Neural-network predictions for materials that may not exist (not first-principles results):

Rb2BaTi2O6 [I4/mmm] by ML-DFT-r2SCAN → hole mass 2.16 m_e
Al5As3Te3 [Cm] by ML-DFT-r2SCAN → electronic permittivity by r2SCAN 7.99
amorphous Ta0.8Y0.2O2.3 on 4H-SiC by ML-r²SCAN with hybrid band edges (remark: a learned potential made the glass; this method failed a lab check) → electron barrier 0.33 eV
NaCl-type ThGe(100)/cubic InSb(110) interface, coincidence cell 2 by ML-r²SCAN+rVV10 with HSE06 band edges (remark: this method failed a lab check) → electron barrier -0.17 eV
Rb4P4H12BrO12F3 [P21] by ML-DFT-HSE06 → electronic permittivity 2.18
Pd₃Zr₂Ga [Pmm2] by ML-DFT-r2SCAN → shear modulus 42.3 GPa
La16YInAg5Pd2 [C2/m] by ML-DFT-r2SCAN → plasma frequency 1.83 eV
barium monouranate [R3̄m] by ML-DFT-r2SCAN → mean lattice thermal conductivity with one isotope of each element at 300 K by the Boltzmann equation in r2SCAN 6.3 W/(m K)
amorphous Ta₀.₄₃Zr₀.₂₈Hf₀.₁₇Si₀.₁₂Ox by ML-r²SCAN+rVV10 (remark: a learned potential made the glass) → Young's modulus 105 GPa
amorphous aluminum hafnium oxynitride (Al₀.₆₅Hf₀.₃₅O₁.₅₀₅N₀.₁₁₃) by ML-r²SCAN+rVV10 (remark: a learned potential made the glass) → Young's modulus 159 GPa
amorphous Te69Ge14Al10Ti7 oxide by ML-r²SCAN+rVV10 (remark: a learned potential made the glass) → density 5.09 g/cm³
Ba₃Sr₈CaS₁₂ [P3̄m1] by ML-r²SCAN+rVV10 → energy of formation -2.46 eV per atom
YIn₃/AlAs(001) Schottky contact by ML-r²SCAN with HSE06 band edges (remark: this method failed a lab check) → electron barrier 0.52 eV
amorphous Ti70Ta30 oxide by ML-r²SCAN+rVV10 (remark: a learned potential made the glass) → Young's modulus 110 GPa
Al0.8125Ga0.1875P/AlP on GaP(110) by ML-HSE06+SOC (remark: this method failed a lab check) → hole barrier from the first layer into the second 0.11 eV
Ag₂InBSe₄ [I4̄3m], temperature: 300 K by ML-DFT-r2SCAN → isotopically pure lattice thermal conductivity 0.52 W/(m K)
copper(II) metasilicate [P2₁] by ML-DFT-r2SCAN → predicted band gap 1.37 eV
crystalline Ni₃W deposited on a-HfO₂ by ML-DFT-r2SCAN (remark: a learned potential made the glass; this method failed a lab check) → effective work function 4.30 eV
Y₂Zn₂O₅ [Pbcn] by ML-r²SCAN+rVV10 → energy of formation -2.84 eV per atom
Sc6Ge2SiTe3 [C2/m] by ML-DFT-HSE06 → predicted band gap 0.00 eV
zinc monoselenide [F4̄3m], Seᵢ by ML-r²SCAN with HSE06 band edges (remark: further charges may be stable) → transition level above valence band (+1/0) 0.50 eV
BeI2 [Ibam], (100) surface by ML-r²SCAN+rVV10 → surface energy 0.09 J/m²
Sr₂BeSn₃O₉ [Pm] by ML-DFT-r2SCAN → hole mass 3.7 m_e
Nb3Au2 on AlGaN2(0001) by ML-DFT-r2SCAN → interface energy 0.99 J/m²